compound  theory  segregation free energy at grain boundaries (ΔF_seg) [eV]
Rh(Sn) alloy at 550 K  ML-r2SCAN  -0.5
Al(La) alloy at 800 K  ML-r2SCAN  -1.8